To the reader: each result here is what a machine-learned model estimates the named functional would give, not a calculation or measurement. Some random noise has been added.

The short answer is that the ML-r²SCAN segregation energy per dopant atom for one C atom in an interstitial position at the plane of contact between CaSi (CrB type) and Si (110) (remark: an idealized interface) is -1.09 eV.
The ML-r²SCAN interfacial segregation energy for the Ni5Ga3/Si (100) heterointerface hosting Sn substituting for Si (remark: an idealized interface) is about -0.4 eV.
We report the ML-r²SCAN solute segregation energy (energy with the dopant at its preferred interface site less that with it in the semiconductor) for an extra B atom between lattice sites at the Na (bcc)/SiGe (100) interface (remark: an idealized interface) as -3.1 eV.
Within ML-r²SCAN, the segregation energy (final minus initial energy as the dopant leaves the semiconductor interior for the best interface site) for Te occupying one Ge site at the plane of contact between PdCu (relaxed from COD 9008813) and Ge (100) (remark: an idealized interface) comes to about -2.2 eV.
System: Al substituting for Si at the interface between Rh2Ge (Co2Si type) and Si (100) (remark: an idealized interface); functional: ML-r²SCAN; best-site segregation energy: -1.9 eV.
Within ML-r²SCAN, the best-site segregation energy (interface minus semiconductor interior) for the Mo3Ge (A15)/Si (111) interface with a single Bi atom replacing Si (remark: an idealized interface) comes to -1.0 eV.
Result for one Ga atom in place of a host Si atom at the interface of Si (100) with an overlayer of ZrOs (remark: an idealized interface), ML-r²SCAN level, dopant segregation energy (positive if the dopant prefers the semiconductor interior to every interface site): about -0.86 eV.
Method: ML-r²SCAN; property: segregation energy (best interface site versus semiconductor bulk, negative values favour pile-up); structure: the Fe interstitial at the junction of ZrSi and Ge (111) (remark: an idealized interface); value: -3.3 eV.
ML-r²SCAN segregation energy per atom (most stable interface position minus a position inside the semiconductor) for Zr at an interstitial site at the plane of contact between RhGe and Si (100) (remark: an idealized interface): about -3.0 eV.
Modelling a substitutional B atom located at the Si (111)/Ti3Rh5 boundary (remark: an idealized interface) with ML-r²SCAN, one finds that the minimum segregation energy (interface minus semiconductor interior, at the most favourable site) is about -0.40 eV.
With ML-r²SCAN, the segregation energy per atom (most stable interface position minus a position inside the semiconductor) for Li at an interstitial site at the SiGe (110) face beneath a layer of Tl (hcp) (remark: an idealized interface) is -1.1 eV.
With ML-r²SCAN, the interfacial dopant segregation energy for the Sn-on-Si substitution at the interface of SiGe (100) with an overlayer of NiSi (remark: an idealized interface) is -0.6 eV.
